lutetium cadmium silver selenide Lu$_{2}$CdAg$_{2}$Se$_{5}$ (space group I-4) / ML-r2SCAN meta-GGA / hole mass 0.81 m_e
Ge$_{3}$Se$_{2}$O$_{9}$ (space group P6$_{3}$/m) / ML-r²SCAN+rVV10 / hole mass 3.7 m_e
Na$_{16}$Ta$_{2}$ON$_{8}$ (space group R-3) / ML-r2SCAN meta-GGA / hole mass 14.9 m_e
H13C14S2N3O3 (space group C2/c) / ML-r²SCAN+rVV10 / hole mass 7.5 m_e